Formula; Symmetry; Method; Remark; Result
CuAu3 (100)/Mo5Si3 (100); -; ML-r2SCAN+rVV10; this method failed a lab check; work of separation 3.53 J/m²
Ga2Ge; I4/mmm, No. 139; ML-r2SCAN meta-GGA; -; phonon-limited resistivity at 300 K 11.2 μΩ cm